Estimates from a network trained on simulations for known or invented materials (not calculations):

| Crystal | Space group | Method | Interband imaginary permittivity ε″ at 0.75 eV |
|---|---|---|---|
| Ba2Zn12In5 | #166 | ML-r²SCAN | 97 |